Throughout this document, values are a machine-learned model's estimates of what the named functional would produce, not calculations or measurements. Some random noise has been added.

Estimated r2SCAN predicts the relaxed separation work (lower of the values for leaving the impurity on the film or on the substrate) for the interface between Ag(111) and HfSi(111) (FeB structure) containing a sheet density of 1.0e15 F atoms per cm² (remark: not checked against measurements) to be 0.2 J/m².
Based on estimated r2SCAN, the interfacial work of separation for Ir(111)/wolframite-type MgWO4(010) with C at 8.0 atoms per nm² between film and substrate (remark: not checked against measurements) is estimated at 0.13 J/m2.
The work of separation (relaxed, with the impurity staying on whichever surface gives the lower energy) that estimated r2SCAN+rVV10 assigns to MoSi-ended A15-type Mo3Si(001) coated with Sn(100), with 3.2e14 atoms/cm² of N at the boundary (remark: this method has passed no lab check, and failed one on pairs that react) is 1.6 J/m².
This section concerns Pd(001) on Sr-ended orthorhombic perovskite-type SrHfO3(101) with 1/4 ML of C between them (remark: not checked against measurements), whose relaxed work of separation in estimated r2SCAN is 1.01 J/m².
For Pt(001) deposited over 5.4 C atoms per square nanometre on TeO2(101) (paratellurite structure) (remark: this method failed a lab check: a work of adhesion's change between two substrates), the estimated r2SCAN+rVV10 relaxed work of separation is 1.2 J/m2.
The table lists the estimated r2SCAN film-substrate work of separation (including relaxation, with the impurity remaining on the surface where it is more stable) for a film of Cu(001) on TaN-ended ε-Fe2N-type Ta2N(-12-11) with N at 0.19 monolayer coverage at the interface (remark: not checked against measurements) as about 2.30 J/m².
Q: What is the estimated r2SCAN work of separation (relaxed separated slabs minus the joined interface, per unit area, with the impurity on its preferred side) for the Cu(001)-on-4H-type SiC(11-20) interface carrying H at an areal density of 13.1 nm^-2 (remark: not checked against measurements)? A: 0.4 J/m2.
The estimated r2SCAN work of separation for Sb(0001) on Mo-ended SrMoO3(001) (cubic perovskite structure) with 8.8 atoms/nm² of H between them (remark: not checked against measurements) is 0.01 J/m².
In estimated r2SCAN, the work of separation after relaxation associated with an overlayer of Au(001) on TiSi(110) (FeB structure) with 11.7 H atoms per square nanometre at the buried interface (remark: not checked against measurements) is 1.0 J/m².
Turning to Ir(111) on antifluorite-type Na2O(111) with Cr at a dose of 5.8e14 cm^-2 where the two meet (remark: not checked against measurements), the estimated r2SCAN work of separation amounts to about 2.4 J/m2.
Checked the estimated r2SCAN+rVV10 relaxed work of adhesion for a film of Ti(0001) on WC-ended ζ-Fe2N-type W2C(110) with a sheet density of 5.0e14 B atoms per cm² at the interface (remark: this method has passed no lab check, and failed one on pairs that react) and got 4.95 J/m2.
Going by estimated r2SCAN+rVV10, the film-substrate work of separation (including relaxation, with the impurity remaining on the surface where it is more stable) for an interface holding 5.1e14 H atoms per square centimetre between Ni(111) and VN(110) (rock salt structure) (remark: this method has passed no lab check, and failed one on pairs that react) should be 3.0 J/m2.
